Machine-learning estimates, not calculations

silicon carbide (SiC) in F-43m, #216, silicon-vacancy-assisted migration of silicon-site chromium, 3C, q = +1 | surrogate r2SCAN | migration barrier: 5.66 eV